## Al0.9375In0.0625N/Mg0.125Cd0.125Zn0.75O interface grown on GaN(0001)
ML-HSE06 + SOC results
remark: this method failed a lab check
band offset CBM(Mg0.125Cd0.125Zn0.75O) − CBM(In0.0625Al0.9375N): -1.48 eV

## In0.5Al0.125Ga0.375P/Ge0.15625Si0.84375 interface grown on GaAs(001)
ML-HSE06 + SOC results
remark: this method failed a lab check
band offset CBM(Si0.84375Ge0.15625) − CBM(In0.5Al0.125Ga0.375P): -0.70 eV

## GaP0.1875As0.8125/Ga0.875Al0.125As interface grown on GaAs0.4375P0.5625(110)
ML-HSE06 + SOC results
remark: this method failed a lab check
band offset CBM(Al0.125Ga0.875As) − CBM(GaAs0.8125P0.1875): -0.06 eV

## In0.5Ga0.5As0.3125P0.6875/Al0.75In0.25Sb interface grown on InAs0.1875P0.8125(001)
ML-HSE06 + SOC results
remark: this method failed a lab check
band offset CBM(In0.25Al0.75Sb) − CBM(In0.5Ga0.5As0.3125P0.6875): 0.58 eV

## Al0.5In0.5As/InAs interface grown on In0.375Al0.625As(001)
ML-HSE06 + SOC results
remark: this method failed a lab check
band offset CBM(InAs) − CBM(In0.5Al0.5As): -0.72 eV

## In0.6875Ga0.3125As/In0.3125Ga0.6875As on In0.375Al0.625As(001)
ML-HSE06 + SOC results
remark: this method failed a lab check
band offset CBM(In0.3125Ga0.6875As) − CBM(In0.6875Ga0.3125As): 0.16 eV

## Ga0.75Al0.25P/GaP0.875As0.125 interface grown on GaAs(001)
ML-HSE06 + SOC results
remark: this method failed a lab check
band offset CBM(GaAs0.125P0.875) − CBM(Al0.25Ga0.75P): 0.10 eV

## Ga0.5625In0.4375As/In0.5Al0.5As0.9375Sb0.0625 interface grown on InP(001)
ML-HSE06 + SOC results
remark: this method failed a lab check
band offset CBM(In0.5Al0.5As0.9375Sb0.0625) − CBM(In0.4375Ga0.5625As): 0.47 eV

## In0.1875Ga0.8125P/Ge0.90625Sn0.09375 on GaP(001)
ML-HSE06 + SOC results
remark: this method failed a lab check
band offset CBM(Ge0.90625Sn0.09375) − CBM(In0.1875Ga0.8125P): -0.44 eV

## Cd0.375Mg0.625Te/Cd0.875Mg0.125Te on CdTe(001)
ML-HSE06 + SOC results
remark: this method failed a lab check
band offset CBM(Cd0.875Mg0.125Te) − CBM(Cd0.375Mg0.625Te): -0.48 eV

## In0.625Al0.375As0.75P0.25/AlP0.625As0.375 interface grown on Al0.5Ga0.5P(001)
ML-HSE06 + SOC results
remark: this method failed a lab check
band offset CBM(AlAs0.375P0.625) − CBM(In0.625Al0.375As0.75P0.25): -0.11 eV

## Ga0.1875In0.8125As/In0.5Al0.5As0.3125P0.6875 interface grown on InP(001)
ML-HSE06 + SOC results
remark: this method failed a lab check
band offset CBM(In0.5Al0.5As0.3125P0.6875) − CBM(In0.8125Ga0.1875As): 0.88 eV